Estimates for ideal, clean interfaces

formula	functional	remark	work of separation [J/m²]
C2/m CuNbO3(110) on Fm-3m KCl(110)	estimated r2SCAN+rVV10	-	0.6
PtIn2(110) deposited on As(0001)	estimated r2SCAN+rVV10	-	0.8
R3m GeTe(11-20) on I41/a CaWO4(101)	estimated r2SCAN+rVV10	-	0.4
Mo(110) deposited on Mo2C(111)	estimated r2SCAN+rVV10	-	4.8
Im-3m Ir3Ge7(100) on P4/mmm TiAl(110)	estimated r2SCAN+rVV10	-	2.8
BeTe(110) deposited on MgSiAs2(101)	estimated r2SCAN+rVV10	-	0.7
Nb2C(100) deposited on 4H SiC(10-10)	estimated r2SCAN+rVV10	this method failed a lab check: work of separation	3.9
Gd2BiO2(103) deposited on Nb(110)	estimated r2SCAN+rVV10	-	2.6